Learned estimates of DFT results for possibly hypothetical materials

With ML-r2SCAN, we obtain for the (11-20) facet of MgTiAs2O6 (space group No. 156) an energy of filled surface states above the top of the valence band of 0.391 eV. Calculations on the (10-11) facet of strontium zinc niobate (space group No. 164) with ML-r2SCAN yield an energy of filled surface states above the top of the valence band of 0.219 eV. Calculations on the (110) facet of Sc6In3P3O19 (space group No. 9) with ML-r2SCAN yield an energy of filled surface states above the top of the valence band of 0.225 eV. With ML-r2SCAN, we obtain for the (100) facet of Na2CdI4 (space group No. 55) an energy of filled surface states above the top of the valence band of 0.294 eV. Calculations on the (211) facet of Sr2BNbO6 (space group No. 87) with ML-r2SCAN yield an energy of filled surface states above the top of the valence band of 0.485 eV. Calculations on the (101) surface of BaB5O7N (space group P21) with ML-r2SCAN yield an energy of filled surface states above the top of the valence band of 0.88 eV. With ML-r2SCAN, we obtain for the (100) surface of NbBO4 (space group I41/amd) an energy of filled surface states above the top of the valence band of 0.223 eV. With ML-r2SCAN, we obtain for the (010) facet of BaBi2La4O10 (space group No. 2) an energy of filled surface states above the top of the valence band of 0.188 eV. With ML-r2SCAN+U, we obtain for the (10-11) surface of La3RhO6 (space group R-3) an energy of filled surface states above the top of the valence band of 0.268 eV. Calculations on the (131) facet of CsNaPdAs2 (space group No. 63) with ML-r2SCAN yield an energy of filled surface states above the top of the valence band of 0.179 eV. With ML-r2SCAN+U, we obtain for the (010) surface of Sn2Cr3O8 (space group P-1) an energy of filled surface states above the top of the valence band of 0.362 eV. With ML-r2SCAN+U, we obtain for the (001) facet of magnesium diselenite (space group No. 63) an energy of filled surface states above the top of the valence band of 0.207 eV. Calculations on the (100) facet of Sr2InO3Cl (space group No. 129) with ML-r2SCAN yield an energy of filled surface states above the top of the valence band of 0.223 eV. Calculations on the (10-2) facet of HgIn2O4 (space group No. 14) with ML-r2SCAN yield an energy of filled surface states above the top of the valence band of 0.266 eV. With ML-r2SCAN, we obtain for the (112) facet of MgPdF4 (space group No. 140) an energy of filled surface states above the top of the valence band of 0.358 eV. Calculations on the (001) facet of ZrAg2SeSO6F2 (space group No. 2) with ML-r2SCAN yield an energy of filled surface states above the top of the valence band of 0.238 eV.